compound	space group	case	method	remark	result
IPTh	R-3m, #166	Se substituting for P	an ML model of the study of a defect (r2SCAN+rVV10, against HSE06's band edges)	further charges may be stable	mid-gap defect formation energy in the most favourable chemical-potential limit -0.17 eV
ISSb	Pnma, #62	-	ML-r2SCAN+rVV10	without LO-TO splitting	ω_max(Γ) 322 cm^-1
AgP2Rb5	R-3m, #166	-	ML-r2SCAN	-	predicted energy gap 1.00 eV
Pd3W	Pmmn, #59	-	ML-r2SCAN	-	compression modulus 249 GPa
Au4Mo3(10-11)	R-3, #148	-	ML-RPBE	-	RPBE adsorption energy of S -1.06 eV
Ag3P11(010)	Aea2, #41	-	ML-r2SCAN+rVV10	-	ionization potential (IP) 5.11 eV
In2La3Zn4	C2/m, #12	-	ML-r2SCAN	-	compression modulus 57 GPa
Li13H13F3P2O4Se	P-1	-	ML-r2SCAN+rVV10	-	electron effective mass m* 1.57 mₑ